Estimates from a network trained on simulations for known or invented materials (not calculations).

| Formula | Functional | Remark | Metal gate effective work function [eV] |
|---|---|---|---|
| film of PdV on amorphous HfO$_2$ | ML-DFT-r2SCAN | a learned potential made the glass; this method failed a lab check | 4.13 |
| crystalline Zr3ScC4 on amorphous Al2O3 with 4.5 O/nm² between them | ML-DFT-r2SCAN | a learned potential made the glass; this method failed a lab check | 3.68 |
| crystalline Ru3Zr on amorphous HfO2 | ML-DFT-r2SCAN | a learned potential made the glass; this method failed a lab check | 4.12 |
| Al3Re on amorphous ZrO2 | ML-DFT-r2SCAN | a learned potential made the glass; this method failed a lab check | 3.66 |
| film of AgZr on amorphous HfO$_2$ | ML-DFT-r2SCAN | a learned potential made the glass; this method failed a lab check | 3.58 |
| film of crystalline Ta$_3$HfN$_4$ on amorphous HfSiO$_4$, with 4.5 interfacial O atoms per nm² | ML-DFT-r2SCAN | a learned potential made the glass; this method failed a lab check | 4.86 |
| film of Ga$_3$Cr on amorphous HfSiO$_4$, with 2 interfacial O atoms per nm² | ML-DFT-r2SCAN | a learned potential made the glass; this method failed a lab check | 4.53 |
| film of Ru$_3$Sr on amorphous Al$_2$O$_3$ | ML-DFT-r2SCAN | a learned potential made the glass; this method failed a lab check | 3.31 |
| film of crystalline HfWN$_2$ on amorphous SiO$_2$ | ML-DFT-r2SCAN | a learned potential made the glass; this method failed a lab check | 4.56 |
| film of crystalline HfTi on amorphous ZrO$_2$, with 4.5 interfacial O atoms per nm² | ML-DFT-r2SCAN | a learned potential made the glass; this method failed a lab check | 3.49 |
| largely disordered Cd3Ca on amorphous Al2O3 with 7 O/nm² between them | ML-DFT-r2SCAN | a learned potential made the glass; this method failed a lab check | 4.28 |
| film of Mn$_3$W on amorphous HfO$_2$ | ML-DFT-r2SCAN | a learned potential made the glass; this method failed a lab check | 4.00 |
| film of largely disordered CaMg on amorphous HfSiO$_4$ | ML-DFT-r2SCAN | a learned potential made the glass; this method failed a lab check | 3.58 |
| film of HfZr on amorphous HfSiO$_4$ | ML-DFT-r2SCAN | a learned potential made the glass; this method failed a lab check | 3.93 |
| film of crystalline Ti on amorphous ZrO$_2$, with 7 interfacial O atoms per nm² | ML-DFT-r2SCAN | a learned potential made the glass; this method failed a lab check | 3.60 |
| film of crystalline NbTiC$_2$ on amorphous SiO$_2$ | ML-DFT-r2SCAN | a learned potential made the glass; this method failed a lab check | 4.04 |
| Pb3Sr on amorphous ZrO2 with 7 O/nm² between them | ML-DFT-r2SCAN | a learned potential made the glass; this method failed a lab check | 4.39 |
| film of crystalline Ni$_3$Au on amorphous Al$_2$O$_3$ | ML-DFT-r2SCAN | a learned potential made the glass; this method failed a lab check | 4.92 |
| film of InZr on amorphous ZrO$_2$ | ML-DFT-r2SCAN | a learned potential made the glass; this method failed a lab check | 3.77 |
| crystalline CrW on amorphous HfO2 with 7 O/nm² between them | ML-DFT-r2SCAN | a learned potential made the glass; this method failed a lab check | 4.45 |
| FeMn on amorphous Al2O3 | ML-DFT-r2SCAN | a learned potential made the glass; this method failed a lab check | 4.31 |
| film of CdNb on amorphous ZrO$_2$, with 2 interfacial O atoms per nm² | ML-DFT-r2SCAN | a learned potential made the glass; this method failed a lab check | 3.97 |
| film of crystalline MgNb on amorphous ZrO$_2$ | ML-DFT-r2SCAN | a learned potential made the glass; this method failed a lab check | 3.52 |
| film of Ta$_3$Mn on amorphous SiO$_2$ | ML-DFT-r2SCAN | a learned potential made the glass; this method failed a lab check | 4.05 |